Output of a DFT surrogate for known or invented materials

Q: What does ML-DFT (r2SCAN) give for Ir29W71 glass (remark: a learned potential made the glass)?
A: The mass per unit volume is 16.65 g cm⁻³.

Task: estimate the ML-r2SCAN+rVV10 result for amorphous Al64B24Si12 oxynitride with 35% N (remark: a learned potential made the glass).
Answer: mass per unit volume 2.85 g cm⁻³

Q: What does ML-r2SCAN+rVV10 give for As24Se22Te54 glass (remark: a learned potential made the glass)?
A: The mass per unit volume is 5.24 g cm⁻³.

Q: What does ML-DFT (r2SCAN) give for Zr0.75Co0.25 glass (remark: a learned potential made the glass)?
A: The mass per unit volume is 6.98 g cm⁻³.

Task: estimate the ML-r2SCAN+rVV10 result for Hf0.77Zr0.14Si0.09O2 glass (remark: a learned potential made the glass).
Answer: mass per unit volume 8.32 g cm⁻³

Q: What does ML-r2SCAN+rVV10 give for Zr0.62Y0.38O1.81 glass (remark: a learned potential made the glass)?
A: The mass per unit volume is 5.39 g cm⁻³.

Q: What does ML-r2SCAN+rVV10 give for Ge26Sb16Se58 glass (remark: a learned potential made the glass)?
A: The mass per unit volume is 4.77 g cm⁻³.

Task: estimate the ML-r2SCAN+rVV10 result for amorphous P92Hf8 oxide (remark: a learned potential made the glass).
Answer: mass per unit volume 2.86 g cm⁻³

Task: estimate the ML-r2SCAN+rVV10 result for Si0.8Sn0.2O2 glass (remark: a learned potential made the glass).
Answer: mass per unit volume 2.95 g cm⁻³

Q: What does ML-r2SCAN+rVV10 give for amorphous Si54Nb37W9 oxide (remark: a learned potential made the glass)?
A: The mass per unit volume is 3.25 g cm⁻³.

Q: What does ML-r2SCAN+rVV10 give for Se41Te29Ti30 glass (remark: a learned potential made the glass)?
A: The mass per unit volume is 4.83 g cm⁻³.

Q: What does ML-DFT (r2SCAN) give for Co81Fe6Zr13 glass (remark: a learned potential made the glass)?
A: The mass per unit volume is 8.43 g cm⁻³.